Neural-network predictions for known or invented materials (not simulated directly)

Calculations on amorphous Ge₁₀Te₈₀Se₁₀ with ML-r2SCAN with HSE06's shift (remark: a learned potential made the glass; this method failed a lab check) yield a predicted Tauc gap of 0.60 eV.
Calculations on Li₃CdTl₂ intermetallic (P4/mmm, #123) with ML-DFT-r2SCAN yield a formation energy per atom of -0.24 eV per atom.
Calculations on the In₂Ba₈Sb₁₁O₃₃(010) surface (Pc, #7) with ML-RPBE yield a HCOO adsorption energy using the revised PBE functional of Hammer, Hansen and Nørskov of -1.04 eV.
With ML-DFT-r2SCAN, we obtain for LiPrGe₂ (lithium praseodymium germanide) (Pnma, #62) a B0 of 61 GPa.
Calculations on the Te vacancy (V_Te) in GeSiTe₃ (C2/c, #15) with ML-DD-RSH-CAM (remark: further charges may be stable) yield an E(0/1-) - E_VBM of 1.02 eV.
Calculations on ScNiGa₂/GaN (000-1) with ML-r2SCAN with HSE06 band edges (remark: this method failed a lab check) yield an n-type Schottky barrier of 0.74 eV.
With ML-DFT-r2SCAN, we obtain for Pd₅Co₂GaZn₃Mg₅ (P-4m2, #115) a Drude plasma frequency of 4.19 eV.
Calculations on In0.125Al0.6875Ga0.1875P0.625Sb0.375/Zn0.125Cd0.4375Mg0.4375S on InSb(001) with ML-HSE06 + spin-orbit coupling (remark: this method failed a lab check) yield a valence-band offset (In₀.₁₂₅Al₀.₆₈₇₅Ga₀.₁₈₇₅P₀.₆₂₅Sb₀.₃₇₅ minus Zn₀.₁₂₅Cd₀.₄₃₇₅Mg₀.₄₃₇₅S) of 1.43 eV.
With ML-DFT-r2SCAN, we obtain for amorphous In11As6S43Te40 (remark: a learned potential made the glass) a static dielectric constant of 23.0.
Calculations on the (100) surface of La2O2(TeO3) (Aem2) with an ML model of the study of adsorption in HSE06+D4 (starting from r2SCAN's structures) yield an adsorption energy E_ads of OH calculated using HSE06 with the D4 dispersion correction of 1.73 eV.
With ML-DFT-r2SCAN, we obtain for Mg₃Rh₄Ga intermetallic (P4/mmm, #123) a predicted E_gap of 0.00 eV.
Calculations on Sc₄RuSn₃ intermetallic (P4/mmm, #123) with ML-DFT-r2SCAN yield an electrical resistivity at 300 K of 29.2 uOhm cm.